Machine-learning estimates, not calculations

Compound; Case; Functional; Binding energy for Pd_Si(0) + Sb_Si(+1) → Pd_Si–Sb_Si(+1) [eV]
3C-SiC; Pd at a Si site paired with Sb in place of one Si atom; ML-predicted HSE06; 0